* Y3O (P6322): ML-r2SCAN meta-GGA Poisson's ratio (μ) 0.262
* orthorhombic Ca2IrPtSn4 (Amm2): ML-r2SCAN meta-GGA Poisson's ratio (μ) 0.291
* cubic CrGaMnNi (F-43m): ML-r2SCAN meta-GGA Poisson's ratio (μ) 0.273
* cubic Fe4MnSr (F-43m): ML-r2SCAN meta-GGA Poisson's ratio (μ) 0.328
* orthorhombic As2Ge2NiTi4V (Pmm2): ML-r2SCAN meta-GGA Poisson's ratio (μ) 0.266
* tetragonal HfLa5Mg4 (P4/mmm): ML-r2SCAN meta-GGA Poisson's ratio (μ) 0.263
* hexagonal GeMg10Pd12Sb (P-6): ML-r2SCAN meta-GGA Poisson's ratio (μ) 0.384
* SrTiAgZn (R3m): ML-r2SCAN meta-GGA Poisson's ratio (μ) 0.311